Predictions of a model fitted to DFT for real and hypothetical materials

Ta4Al16Zn15Co5 (C2/m) / ML-r²SCAN / bulk modulus of elasticity: 127 GPa
monoclinic CuP4O11 (P2/c, #13) / ML-r²SCAN / bulk modulus of elasticity: 31 GPa
tetragonal RhHf4V5 (P4/mmm, #123) / ML-r²SCAN / bulk modulus of elasticity: 122 GPa
Zr2MnZn15RuRh (C2) / ML-r²SCAN / bulk modulus of elasticity: 116 GPa
UAuGa3 (I4mm) / ML-r²SCAN / bulk modulus of elasticity: 93 GPa
Ti6NiBi2 (P-62m) / ML-r²SCAN / bulk modulus of elasticity: 108 GPa
CrCuNi4 (I4/mmm) / ML-r²SCAN / bulk modulus of elasticity: 191 GPa
tetragonal Bi2ErO4Br (P4/mmm, #123) / ML-r²SCAN / bulk modulus of elasticity: 67 GPa
cubic Tb2BN2 (Im-3m, #229) / ML-r²SCAN / bulk modulus of elasticity: 164 GPa
rhombohedral AlMnO2 (R-3m, #166) / ML-r²SCAN / bulk modulus of elasticity: 177 GPa
tetragonal Ru8PdCu2Al8Y10 (P4mm, #99) / ML-r²SCAN / bulk modulus of elasticity: 99 GPa
Ca2W2N5 (C2/m) / ML-r²SCAN / bulk modulus of elasticity: 115 GPa
monoclinic Sr3Si4In2 (C2/m, #12) / ML-r²SCAN / bulk modulus of elasticity: 49 GPa
VMn2Co3B3 (Pmma) / ML-r²SCAN / bulk modulus of elasticity: 238 GPa
monoclinic Zn2CdAsI3 (Pm, #6) / ML-r2SCAN+rVV10 / bulk modulus of elasticity: 24 GPa
trigonal CdTa5YK4Ge2O21 (P-3m1, #164) / ML-r²SCAN / bulk modulus of elasticity: 164 GPa